Ge₃Ti₂Zn (space group Amm2) by ML-r²SCAN → predicted bandgap energy 0.00 eV
β-Ga₁.₇₅In₀.₂₅O₃/β-Ga₀.₇₅Al₁.₂₅O₃ grown on β-In₀.₅Ga₁.₅O₃(010) by an ML model of a dielectric-dependent hybrid + spin-orbit coupling (remark: this method failed a lab check) → barrier height for holes going from β-In₀.₂₅Ga₁.₇₅O₃ to β-Al₁.₂₅Ga₀.₇₅O₃ 0.02 eV
orthorhombic ScAlN₂(110) [wurtzite (10-10)] covered by hexagonal Hf₂S(0001), fit 2 by ML-r2SCAN+rVV10 with HSE06 band edges (remark: this method failed a lab check) → barrier height ΦBn 1.26 eV
SrPd (space group Cmcm) by ML-r²SCAN (remark: without LO-TO splitting) → highest Γ-point phonon frequency 136 cm⁻¹
MnGaAl4 (space group P4/mmm), (001) surface by ML-r²SCAN → r2SCAN-calculated hydrogen adsorption energy ΔE_H -0.16 eV
ordered Cs₃In₀.₅Ga₀.₅Nb₄W₄O₂₄ (space group P1) by ML-r2SCAN+U, with HSE06's ε∞ → static relative permittivity 23.1
a-SiO₂–MgO–GeO₂–CaO (41 mol% SiO₂, 28 mol% MgO, 20 mol% GeO₂, 11 mol% CaO) by ML-r2SCAN with HSE06's shift (remark: a learned potential made the glass; this method failed a lab check) → predicted band gap energy by the Tauc method 5.24 eV
H₂₉C₁₇N₄ClO₈ (space group C222₁) by ML-r2SCAN+rVV10 → effective mass (holes) 11.2 m_e
Pd alloyed with In (T = 700 K) by ML-r²SCAN → Gibbs free energy of grain boundary segregation -0.10 eV
graphite/monolayer SnO by ML-r2SCAN+rVV10 → unrelaxed work of separation W_sep 0.22 J m⁻²
GaTiZr (space group Cm), (111̄) face by ML-RPBE → DFT (RPBE) adsorption energy for O* -2.77 eV
PrHo3S6 (space group P21/m) by ML-r²SCAN → electronic dielectric constant 6.31
Mo₂OSe₃ (space group P3m1), Se on the Mo site by ML-HSE (remark: further charges may be stable) → (0/-1) defect level above the top of the valence band 0.79 eV
BeF₃H₄N (space group P2₁/c) by ML-HSE → predicted bandgap energy 9.42 eV
CdTaTiW₃ (space group P4/nmm) by ML-r²SCAN → bulk modulus B 183 GPa
ordered Cs₀.₅Li₃.₅P₂O₇ (space group P1̄) by ML-HSE → predicted bandgap energy 7.34 eV
Al₂InTe₆ (space group I4/mmm), (112) face by ML-r2SCAN+rVV10 → WF 5.09 eV
cubic Mg₂Si(111) covered by hexagonal Ru(101̄1) by ML-r2SCAN+rVV10 with HSE06 band edges (remark: this method failed a lab check) → barrier height ΦBn -0.12 eV
Fe₆Hf₂Nb₄Ta₆Ti₃ (space group Amm2) by ML-r²SCAN → predicted bandgap energy 0.00 eV
Lu₂O₅Sn (space group Cmcm) by ML-r2SCAN, quasi-harmonic to first order → mean linear thermal expansion coefficient at room temperature from r2SCAN 3.6 ppm/K
TiAl(101) bonded to CoSi₂(110) by ML-r2SCAN+rVV10 (remark: this method failed a lab check) → work of separation 3.78 J m⁻²
AcFLaO₅Sb (space group P2₁/c) by ML-r²SCAN → effective mass (holes) 3.9 m_e
CoRhSi (space group Pnma), (001) face by an ML model of the study of adsorption in HSE06 (starting from r2SCAN+rVV10's structures) → Ead of O using HSE06 0.15 eV
SnMgSc4S8 (space group F-43m) by ML-HSE → predicted bandgap energy 1.32 eV